These calculated values have been blurred a little, so none is exact.

For the GaAs/Ge(001) heterojunction with Sn replacing an interfacial Ge atom (1.55×10¹⁴/cm²), the energy on the substitutional site in the interior of Ge relative to the main interface site expected from approximate r2SCAN meta-GGA is about 0.26 eV.
Here the metastable E_CBM - E(3+/2+) for S on the O site next to Sn on the Hf site in baddeleyite-type hafnium oxide (remark: a level of S_O–Sn_Hf may be missing) is given by approximate HSE06 hybrid DFT as 5.1 eV.
Turning to the BaTiO₃/K₀.₅Ag₀.₅Ta₀.₅Nb₀.₅O₃ interface (substrate: K₀.₅Ag₀.₅Ta₀.₅Nb₀.₅O₃(001)), the approximate dielectric-dependent hybrid+SOC VBO (BaTiO₃ relative to K₀.₅Ag₀.₅Ta₀.₅Nb₀.₅O₃) amounts to 0.2 eV.
Next is substitutional As on the P site at the In₀.₅Al₀.₅P/In₀.₅Ga₀.₅P(001) interface (1.55×10¹⁴/cm²), where approximate HSE06 hybrid DFT puts the impurity segregation energy (interface minus bulk In₀.₅Al₀.₅P) at -0.05 eV.
For the Fe-on-Ga or Fe-on-In substitutional defect at the interface of In₀.₅Ga₀.₅P on (001) GaAs (1.56×10¹⁴/cm²), approximate r2SCAN meta-GGA gives the impurity segregation energy (interface minus bulk In₀.₅Ga₀.₅P) as 0.02 eV.
The table lists the approximate PBE0 E(1+/0) - E_VBM for an Y-site vacancy in cubic yttrium oxide (remark: the host may rearrange around v_Y(+1)) as about 1.16 eV.
Here the segregation energy relative to bulk germanium for thallium occupying Ge or Si lattice sites at the interface of germanium on (001)-oriented silicon (0.84×10¹⁴/cm²) is given by approximate r2SCAN meta-GGA as about 0.13 eV.
Note on B in place of Al or Ga at the interface of Al0.5Ga0.5As on GaAs(001) (1.56×10¹⁴ per cm²): impurity transfer energy from bulk GaAs to bulk Al₀.₅Ga₀.₅As with approximate HSE06 hybrid DFT is about 0.1 eV.
Modelling N on the O site next to an O-site vacancy in monoclinic IGZO (P2/m, No. 10, ordered alloy structure) with approximate HSE06 hybrid DFT, one finds that the metastable E_CBM - E(1+/0) is -0.5 eV.
For the As-for-Si substitution on the amorphous side of the Ti₀.₃₃(Si,Ge)0.67/Si₀.₅Ge₀.₅ junction (sample 4, site 7, local environment: 4 Ti, 2 Ge, 2 Si), we find the approximate r²SCAN (VASP, relaxed) change in electron barrier height (ΔΦ_B,n) to be about 0.00 eV.
The short answer is that the approximate r2SCAN meta-GGA vacancy–solute binding energy (positive values indicate attraction) for Sn migration by the vacancy mechanism in Ni (Fm-3m, fcc, on Ni's site, paired with a vacancy of Ni) is about 0.42 eV.
This section concerns Na_i at the Ge/Si₀.₂₅Ge₀.₇₅(001) heterointerface (1.59×10¹⁴/cm²) (remark: the alloy is an ordered stand-in), whose interstitial site energy in the bulk-like region of Ge, referenced to the main interfacial site in approximate HSE06 hybrid DFT is 0.05 eV.
For the metastable E(0/1-) - E_VBM of C on the O site next to Nb on the Zr site in monoclinic zirconia, approximate r2SCAN meta-GGA yields 1.76 eV.
For Ruᵢ migration in wurtzite aluminum nitride (P6₃mc, No. 186, +2 charge state), approximate r2SCAN meta-GGA gives the upper bound on the 3D migration barrier as 3.64 eV.
We report the approximate r2SCAN meta-GGA impurity segregation energy (interface minus bulk GaAs) for substitutional S on the As site at the In₀.₂₅Ga₀.₇₅As/GaAs(001) interface (0.78×10¹⁴/cm²) as -0.09 eV.
